Approximate values from a learned model

crystal & space group & functional & predicted E$_{gap}$ [eV] \\
\hline
Ac$_2$Ge$_2$Se & R$\bar{3}$m & ML-HSE06 & 0.00 \\
PbNi2O4 & Cm & ML-HSE06 & 0.95 \\